Q: What does ML-r2SCAN+rVV10 give for S<sub>55</sub>Si<sub>24</sub>Ag<sub>14</sub>As<sub>7</sub> glass (remark: a learned potential made the glass)?
A: The gravimetric density is 3.16 g/cm3.

Task: estimate the ML-r²SCAN result for non-crystalline Fe<sub>59</sub>Co<sub>25</sub>C<sub>10</sub>Mo<sub>6</sub> (remark: a learned potential made the glass).
Answer: gravimetric density 8.01 g/cm3